Within an ML model of a learned potential, amorphous Ti57Si43 oxide is found to have a density of 3.1 g/cm^3.
amorphous As37Te8Se39S16 was studied in an ML model of a learned potential, where its density equals 4.1 g/cm^3.
amorphous Ge30Ga40Se21Te9 was studied in an ML model of a learned potential, where its density equals 4.9 g/cm^3.
Within an ML model of a learned potential, non-crystalline SiAlLaON (23.5 at.% Si, 11.6 at.% Al, 2.2 at.% La, 52.7 at.% O and 10 at.% N) is found to have a density of 2.8 g/cm^3.
Within an ML model of a learned potential, non-crystalline SiSrTiON (31.5 at.% Si, 3.4 at.% Sr, 2.6 at.% Ti, 44.4 at.% O and 18.1 at.% N) is found to have a density of 2.8 g/cm^3.
Within an ML model of a learned potential, amorphous Mg63As37 oxynitride with 28% N is found to have a density of 3.5 g/cm^3.
Within an ML model of a learned potential, non-crystalline Te-Ga-As (33 at.% Ga and 20 at.% As, balance Te) is found to have a density of 5.1 g/cm^3.
Within an ML model of a learned potential, non-crystalline As-Ge-Te-Si (17 at.% Ge, 9 at.% Te and 5 at.% Si, balance As) is found to have a density of 4.7 g/cm^3.
Within an ML model of a learned potential, non-crystalline YSiAlON (18.5 at.% Y, 12.4 at.% Si, 10.3 at.% Al, 40.6 at.% O and 18.2 at.% N) is found to have a density of 4.1 g/cm^3.
Within an ML model of a learned potential, non-crystalline Te-Se-Ge-Ga (29 at.% Se, 23 at.% Ge and 12 at.% Ga, balance Te) is found to have a density of 4.9 g/cm^3.
non-crystalline Si-Ge-S-Te (24 at.% Ge, 24 at.% S and 22 at.% Te, balance Si) was studied in an ML model of a learned potential, where its density equals 3.6 g/cm^3.
non-crystalline Ge-S-Ga-Si (33 at.% S, 13 at.% Ga and 11 at.% Si, balance Ge) was studied in an ML model of a learned potential, where its density equals 3.8 g/cm^3.
non-crystalline tantalum silicon magnesium yttrium oxide (Ta0.39Si0.37Mg0.18Y0.06O1.985) was studied in an ML model of a learned potential, where its density equals 4.8 g/cm^3.
Within an ML model of a learned potential, non-crystalline SiGaSrON (24.3 at.% Si, 7.8 at.% Ga, 5.2 at.% Sr, 57 at.% O and 5.6 at.% N) is found to have a density of 3.0 g/cm^3.
Within an ML model of a learned potential, amorphous Sb40Ge11S28Te21 is found to have a density of 5.0 g/cm^3.
non-crystalline aluminum lanthanum titanium silicon oxide (Al0.59La0.17Ti0.16Si0.08O1.62) was studied in an ML model of a learned potential, where its density equals 3.8 g/cm^3.
Within an ML model of a learned potential, amorphous As92Y8 oxynitride with 36% N is found to have a density of 4.2 g/cm^3.
non-crystalline Se-Te-Ge (17 at.% Te and 12 at.% Ge, balance Se) was studied in an ML model of a learned potential, where its density equals 4.4 g/cm^3.
non-crystalline SiAlScON (23.9 at.% Si, 11.3 at.% Al, 3.9 at.% Sc, 41.4 at.% O and 19.5 at.% N) was studied in an ML model of a learned potential, where its density equals 2.8 g/cm^3.
Within an ML model of a learned potential, non-crystalline germanium tantalum titanium oxide (Ge0.73Ta0.18Ti0.09O2.09) is found to have a density of 4.0 g/cm^3.
non-crystalline Te-Sb-Ge-S (16 at.% Sb, 14 at.% Ge and 10 at.% S, balance Te) was studied in an ML model of a learned potential, where its density equals 5.4 g/cm^3.
non-crystalline S-Ge-Sb-Se (26 at.% Ge, 20 at.% Sb and 7 at.% Se, balance S) was studied in an ML model of a learned potential, where its density equals 3.9 g/cm^3.
amorphous Sb35Ga11Se54 was studied in an ML model of a learned potential, where its density equals 5.2 g/cm^3.
Within an ML model of a learned potential, non-crystalline SiMgON (34.8 at.% Si, 3 at.% Mg, 41 at.% O and 21.1 at.% N) is found to have a density of 2.6 g/cm^3.
non-crystalline Se-S-Ga (25 at.% S and 18 at.% Ga, balance Se) was studied in an ML model of a learned potential, where its density equals 3.8 g/cm^3.
Within an ML model of a learned potential, non-crystalline tantalum silicon lanthanum oxide (Ta0.49Si0.36La0.15O2.17) is found to have a density of 5.4 g/cm^3.
amorphous Ga49Al43Ta8 oxide was studied in an ML model of a learned potential, where its density equals 4.2 g/cm^3.
Within an ML model of a learned potential, non-crystalline SiAlScON (19.5 at.% Si, 15.9 at.% Al, 4.4 at.% Sc, 42.2 at.% O and 18.1 at.% N) is found to have a density of 2.9 g/cm^3.
non-crystalline Si-In-As (30 at.% In and 18 at.% As, balance Si) was studied in an ML model of a learned potential, where its density equals 4.5 g/cm^3.
Within an ML model of a learned potential, non-crystalline SiMgON (26.2 at.% Si, 12.3 at.% Mg, 54.7 at.% O and 6.8 at.% N) is found to have a density of 2.5 g/cm^3.
Within an ML model of a learned potential, non-crystalline Si-Mg-Sc-O (cation ratio Si:Mg:Sc = 83:13:4) is found to have a density of 2.3 g/cm^3.
Within an ML model of a learned potential, non-crystalline Ga-Te-Ge-Sb (18 at.% Te, 16 at.% Ge and 14 at.% Sb, balance Ga) is found to have a density of 5.2 g/cm^3.